Estimates, from a fitted model

For each compound: ML-estimated room-temperature thermal conductivity [W/(cm K)]; ML-estimated modulus of rigidity [GPa]; ML-estimated bulk modulus [GPa]; ML-estimated Young's modulus [GPa]
YbScSi2O7 | 0.0491 70 157 200
Sn0.1Pb0.9Se0.9S0.1 | 0.0097 25.7 51 66
SrGeTe2 | 0.0082 18.6 36.1 48
EuSe3 | 0.0249 20.9 38.7 52
B2.1Mo5P0.9 | 0.252 136 285 360
Rb3MnBr5 | 0.0078 7.1 14.5 18
Ca0.9475Mg0.0605Ni0.984Fe0.005Mn0.003C2O6 | 0.0499 50.1 106 130
Te3S4O | 0.0141 10.9 16.6 27